Estimated by a model fitted to DFT

Crystal	Method	Work of separation (WoS) [J m⁻²]
film of Nb(110) on K(110)	ML-r2SCAN+rVV10	0.8
film of HfGeO4(001) on ZnO2H2(101)	ML-r2SCAN+rVV10	1.1
Fm-3m Ni(100) on R-3m PdCoO2(0001)	ML-r2SCAN+rVV10	5.1
film of FeCo(110) on Hf5Si3(10-11)	ML-r2SCAN+rVV10	3.8